Rough figures, taken from calculations and perturbed at random.

[approximate r2SCAN] The migration barrier (in all three dimensions) for Zn migration by the interstitial mechanism in CaF2 (Fm-3m, fluorite-type, charge +2) is 2.28 eV.
Q: What is the approximate r2SCAN migration barrier (in all three dimensions) for Zr diffusing interstitially in rhombohedral LaAlO3 (R-3c, No. 167, rhombohedral, doubly positive, unpaired electrons: 2) (remark: In HSE06 the form with 0 unpaired electrons is 0.20 eV lower, and its own barrier is 2.22 eV)? A: 1.74 eV.
For V_C-mediated O_C diffusion in cubic SiC (F-43m, No. 216, 3C, doubly positive), the migration barrier (in all three dimensions) expected from approximate r2SCAN is 4.89 eV.
For K diffusing interstitially in ZnTe (singly positive) (remark: The lowest form's or the saddle's largest moves, in the smaller cell and then in HSE06, add up to over 0.8 Å, so HSE06's value is less sure), the approximate r2SCAN migration barrier (in all three dimensions) is about 0.8 eV.
Entry for Pt migration by the vacancy mechanism in Co (P63/mmc, hcp, on Co's site, paired with a vacancy of Co): approximate r2SCAN migration barrier (in all three dimensions) = 0.63 eV.
This section concerns Fe diffusing interstitially in monoclinic Al2O3 (C2/m, No. 12, θ-phase, triply positive, unpaired electrons: 5), whose migration barrier (along [0 1 0]) in approximate r2SCAN is 0.61 eV.
Our approximate HSE06 estimate of the migration barrier (in all three dimensions) for H diffusing interstitially in cubic Y2O3 (Ia-3, No. 206, bixbyite, singly negative) (remark: The lowest form's or the saddle's largest moves, in the smaller cell and then in HSE06, add up to over 0.8 Å, so HSE06's value is less sure) is about 1.9 eV.
If approximate HSE06 is used for C diffusing interstitially in cubic BN (F-43m, No. 216, zinc-blende, net charge 0), the resulting migration barrier (in all three dimensions) is about 1.50 eV.
